## La5Al3N in P6_3/mcm
ML-r2SCAN meta-GGA results
absorptive part of the interband relative permittivity at 0.75 eV: 39

## Hf6BPt3C2 in P2
ML-r2SCAN meta-GGA results
absorptive part of the interband relative permittivity at 0.75 eV: 41